Output of a DFT surrogate for known or invented materials (not first-principles results):

Q: What does ML-r2SCAN+rVV10 give for amorphous Te0.71In0.19Ge0.1 (remark: a learned potential made the glass)?
A: The formation energy is -0.1 eV atom⁻¹.

Task: estimate the ML-r2SCAN+rVV10 result for amorphous Si0.83Sr0.17Ox (remark: a learned potential made the glass).
Answer: formation energy -3.0 eV atom⁻¹

Task: estimate the ML-r2SCAN+rVV10 result for amorphous S0.41Te0.39Zr0.2 (remark: a learned potential made the glass).
Answer: formation energy -0.6 eV atom⁻¹

Q: What does ML-r2SCAN+rVV10 give for amorphous S0.52Se0.29Sb0.19 (remark: a learned potential made the glass)?
A: The formation energy is 0.0 eV atom⁻¹.

Task: estimate the ML-r2SCAN+rVV10 result for amorphous Ge0.47Se0.43As0.1 (remark: a learned potential made the glass).
Answer: formation energy -0.1 eV atom⁻¹

Task: estimate the ML-r2SCAN+rVV10 result for amorphous boron scandium oxide (Sc/(B+Sc) = 0.21) (remark: a learned potential made the glass).
Answer: formation energy -2.8 eV atom⁻¹

Q: What does ML-r2SCAN+rVV10 give for amorphous Ir55Hf23In22 oxide (remark: a learned potential made the glass)?
A: The formation energy is -2.1 eV atom⁻¹.

Task: estimate the ML-r2SCAN+rVV10 result for amorphous Ga0.88B0.09Ge0.03Ox (remark: a learned potential made the glass).
Answer: formation energy -2.0 eV atom⁻¹

Task: estimate the ML-r2SCAN+rVV10 result for amorphous Nb0.5Sr0.39P0.11Ox (remark: a learned potential made the glass).
Answer: formation energy -3.1 eV atom⁻¹

Task: estimate the ML-r2SCAN+rVV10 result for amorphous Al33Co27Ca26La14 oxynitride with 38% N (remark: a learned potential made the glass).
Answer: formation energy -2.2 eV atom⁻¹

Task: estimate the ML-r2SCAN+rVV10 result for amorphous Ge0.44Sb0.41S0.15 (remark: a learned potential made the glass).
Answer: formation energy 0.1 eV atom⁻¹

Q: What does ML-r2SCAN+rVV10 give for amorphous In0.64Te0.33P0.03Ox (remark: a learned potential made the glass)?
A: The formation energy is -1.7 eV atom⁻¹.

Task: estimate the ML-r2SCAN+rVV10 result for amorphous In0.51Zn0.34Al0.15Ox (remark: a learned potential made the glass).
Answer: formation energy -1.9 eV atom⁻¹

Q: What does ML-r2SCAN give for amorphous Si0.88P0.08Al0.04 (remark: a learned potential made the glass)?
A: The formation energy is 0.2 eV atom⁻¹.

Task: estimate the ML-r2SCAN+rVV10 result for amorphous Te0.69Bi0.31Ox (remark: a learned potential made the glass).
Answer: formation energy -1.2 eV atom⁻¹

Task: estimate the ML-r2SCAN+rVV10 result for amorphous Se0.67Ge0.17Te0.09Sb0.07 (remark: a learned potential made the glass).
Answer: formation energy -0.1 eV atom⁻¹

Q: What does ML-r2SCAN+rVV10 give for amorphous B0.53Mg0.32Si0.15Ox (remark: a learned potential made the glass)?
A: The formation energy is -2.7 eV atom⁻¹.

Q: What does ML-r2SCAN give for amorphous Cr0.37Mo0.32B0.31 (remark: a learned potential made the glass)?
A: The formation energy is 0.1 eV atom⁻¹.

Task: estimate the ML-r2SCAN+rVV10 result for amorphous Si0.33La0.26Ga0.21Nb0.2Ox (remark: a learned potential made the glass).
Answer: formation energy -3.0 eV atom⁻¹

Q: What does ML-r2SCAN+rVV10 give for amorphous magnesium hafnium silicon oxynitride (Mg0.4Hf0.33Si0.27O0.817N0.522) (remark: a learned potential made the glass)?
A: The formation energy is -2.5 eV atom⁻¹.

Task: estimate the ML-r2SCAN+rVV10 result for amorphous Zr78Nb22 oxynitride with 44% N (remark: a learned potential made the glass).
Answer: formation energy -2.6 eV atom⁻¹

Q: What does ML-r2SCAN+rVV10 give for amorphous Ti0.41Sb0.26Ag0.21Ge0.12 (remark: a learned potential made the glass)?
A: The formation energy is -0.1 eV atom⁻¹.

Q: What does ML-r2SCAN+rVV10 give for amorphous silicon calcium oxynitride (Si0.6Ca0.4O0.868N0.488) (remark: a learned potential made the glass)?
A: The formation energy is -2.5 eV atom⁻¹.

Q: What does ML-r2SCAN+rVV10 give for amorphous Nb47Y22Bi22Cu9 oxide (remark: a learned potential made the glass)?
A: The formation energy is -2.7 eV atom⁻¹.

Q: What does ML-r2SCAN+rVV10 give for amorphous Si0.86B0.12Ta0.02Ox (remark: a learned potential made the glass)?
A: The formation energy is -2.9 eV atom⁻¹.

Task: estimate the ML-r2SCAN+rVV10 result for amorphous Hf63Lu37 oxide (remark: a learned potential made the glass).
Answer: formation energy -3.8 eV atom⁻¹

Task: estimate the ML-r2SCAN+rVV10 result for amorphous SiBNH (atomic ratio Si:B:N:H = 58:15:12:15, density 2.124 g/cm³) (remark: a learned potential made the glass).
Answer: formation energy 0.0 eV atom⁻¹

Task: estimate the ML-r2SCAN+rVV10 result for amorphous Ga0.66P0.34Ox (remark: a learned potential made the glass).
Answer: formation energy -2.2 eV atom⁻¹

Q: What does ML-r2SCAN+rVV10 give for amorphous Zn0.58Si0.2W0.17Ga0.05Ox (remark: a learned potential made the glass)?
A: The formation energy is -2.1 eV atom⁻¹.

Q: What does ML-r2SCAN give for amorphous Mg0.82B0.13Ti0.05 (remark: a learned potential made the glass)?
A: The formation energy is 0.1 eV atom⁻¹.

Task: estimate the ML-r2SCAN+rVV10 result for amorphous Si69B19Y12 oxynitride with 20% N (remark: a learned potential made the glass).
Answer: formation energy -2.6 eV atom⁻¹

Task: estimate the ML-r2SCAN result for amorphous Fe48Cu43Cr9 (remark: a learned potential made the glass).
Answer: formation energy 0.2 eV atom⁻¹